Estimated by a model fitted to DFT

Crystal & Space group & System & Theory & Remark & Result \\
\hline
polar orthorhombic HfO$_{2}$ & Pca2$_{1}$ & Ta on the Hf site next to Lu on the Hf site & ML-predicted HSE06 & shallow levels aren't counted & trap level E$_{t}$ − E$_{v}$ (+1/0) 0.42 eV \\
α-Al2O3 & R-3c & Nb on Al's site next to Ti on Al's site & ML-estimated HSE06 & - & binding energy of the complex ($\mathrm{Nb_{Al}}^{+1}$ + $\mathrm{Ti_{Al}}^{+1}$ → ($\mathrm{Nb_{Al}}$–$\mathrm{Ti_{Al}}$)$^{+2}$, isolated defects minus complex) -0.14 eV \\
diamond cubic Si & Fd-3m & interstitial O next to interstitial vanadium (V, which isn't a vacancy) & ML-estimated HSE06 & - & binding energy of the complex ($\mathrm{O_{i}}^{0}$ + $\mathrm{vanadium_{i}}^{0}$ → ($\mathrm{O_{i}}$–$\mathrm{vanadium_{i}}$)$^{0}$, isolated defects minus complex) 0.66 eV \\
2H-Se$_{2}$W & - & Se-site vacancy next to Cd on the W site & ML-estimated HSE06 & - & binding energy of the complex (p-type limit, E$_{F}$ = E$_{v}$, isolated defects minus complex) 1.37 eV \\
AsGa & - & Ta on the Ga site next to Be on the Ga site & estimated HSE06 & shallow levels aren't counted & trap level E$_{t}$ − E$_{v}$ (+1/0) 0.85 eV \\
bulk 2H-S$_{2}$W & - & interstitial P ($\mathrm{P_{i}}$) diffusion, q = -1 & estimated r²SCAN & - & migration barrier 0.86 eV \\
3C-SiC & F-43m & La on Si's site next to interstitial F & ML-HSE06 & - & binding energy of the complex (neutral pair from neutral constituents, isolated defects minus complex) 2.31 eV \\
argutite (GeO$_{2}$) & - & Y on the Ge site next to Ba on the Ge site & ML-HSE06 & - & binding energy of the complex ($\mathrm{Ba_{Ge}}^{+1}$ + $\mathrm{Y_{Ge}}^{-1}$ → ($\mathrm{Ba_{Ge}}$–$\mathrm{Y_{Ge}}$)$^{0}$, isolated defects minus complex) 1.12 eV \\
2H-MoS2 & P63/mmc & Hf on Mo's site next to Ta on Mo's site & ML-HSE06 & - & binding energy of the complex ($\mathrm{Hf_{Mo}}^{-2}$ + $\mathrm{Ta_{Mo}}^{-1}$ → ($\mathrm{Hf_{Mo}}$–$\mathrm{Ta_{Mo}}$)$^{-3}$, isolated defects minus complex) -0.95 eV \\
wurtzite GaN & P63mc & Mn on Ga's site next to interstitial vanadium (V, which isn't a vacancy) & surrogate HSE06 & - & binding energy of the complex ($\mathrm{Mn_{Ga}}^{-1}$ + $\mathrm{vanadium_{i}}^{+2}$ → ($\mathrm{Mn_{Ga}}$–$\mathrm{vanadium_{i}}$)$^{+1}$, isolated defects minus complex) 1.88 eV \\
HfO$_{4}$Zr & Pc & Si on the O site next to Re on the Hf site, an ordered alloy & surrogate HSE06 & - & binding energy of the complex ($\mathrm{Re_{Hf}}^{0}$ + $\mathrm{Si_{O}}^{-2}$ → ($\mathrm{Re_{Hf}}$–$\mathrm{Si_{O}}$)$^{-2}$, isolated defects minus complex) 1.27 eV \\
cubic diamond (C) & - & Cr interstitial next to a monovacancy & surrogate HSE06 & - & binding energy of the complex ($\mathrm{V_{C}}^{-1}$ + $\mathrm{Cr_{i}}^{-1}$ → ($\mathrm{V_{C}}$–$\mathrm{Cr_{i}}$)$^{-2}$, isolated defects minus complex) 7.87 eV \\
wurtzite BeO & - & Li on the Be site next to In on the Be site & surrogate HSE06 & shallow levels aren't counted & trap depth E$_{c}$ − E$_{t}$ (+1/0) 9.15 eV \\
AlN & - & O interstitial next to B on the Al site & ML-estimated HSE06 & shallow levels aren't counted & trap level E$_{t}$ − E$_{v}$ (+2/+1) 0.3 eV \\
tetragonal O$_{2}$Zr & - & interstitial C ($\mathrm{C_{i}}$) diffusion, q = +2 & ML-estimated r²SCAN & - & migration barrier 1.26 eV \\
BN & F-43m & Ga on B's site next to Mg on B's site & ML-HSE06 & shallow levels aren't counted & trap depth E$_{c}$ − E$_{t}$ (+1/0) 5.5 eV \\
GaP & F-43m & Se migration by the vacancy mechanism, zinc-blende, on P's site, paired with a vacancy of P, charge +2 & ML-estimated r²SCAN & - & migration barrier 2.88 eV \\
InP & - & Si on the In site next to Nb on the In site & ML-predicted HSE06 & - & binding energy of the complex (neutral pair from neutral constituents, isolated defects minus complex) 0.06 eV \\
ZrSiO4 & I41/amd & Be on Zr's site next to O on Si's site & ML-estimated HSE06 & - & binding energy of the complex ($\mathrm{Be_{Zr}}^{-2}$ + $\mathrm{O_{Si}}^{+1}$ → ($\mathrm{Be_{Zr}}$–$\mathrm{O_{Si}}$)$^{-1}$, isolated defects minus complex) 1.55 eV \\
MgO & - & migration of the $\mathrm{I_{O}}$–$\mathrm{V_{O}}$ pair, q = +3 & ML-estimated HSE06 & - & migration barrier 3.26 eV \\
CuAu-I ordered As$_{2}$GaIn & P$\bar{4}$m2 & N interstitial next to Te on the As site, an ordered alloy & ML-HSE06 & - & binding energy of the complex ($\mathrm{Te_{As}}^{+1}$ + $\mathrm{N_{i}}^{0}$ → ($\mathrm{Te_{As}}$–$\mathrm{N_{i}}$)$^{+1}$, isolated defects minus complex) 0.04 eV \\
β-Ga$_{2}$O$_{3}$ & C2/m & Ga self-interstitial next to the Be interstitial & ML-predicted HSE06 & shallow levels aren't counted & trap level E$_{t}$ − E$_{v}$ (+5/+3) 2.87 eV \\
low quartz (O$_{2}$Si) & - & Na interstitial next to P on the Si site & ML-HSE06 & shallow levels aren't counted & trap level E$_{t}$ − E$_{v}$ (+2/0) 4.39 eV \\
OZn & - & Zn self-interstitial next to As on the Zn site & estimated HSE06 & - & binding energy of the complex ($\mathrm{As_{Zn}}^{+3}$ + $\mathrm{Zn_{i}}^{+2}$ → ($\mathrm{As_{Zn}}$–$\mathrm{Zn_{i}}$)$^{+5}$, isolated defects minus complex) -2.51 eV \\